These calculated values have been blurred a little, so none is exact

With approximate hybrid DFT (HSE06), we obtain for the N–N complex (NB–NB) in hexagonal BN (remark: the host may rearrange around N_B–N_B(-1)) a transition level above valence band (0/-1) of 4.99 eV.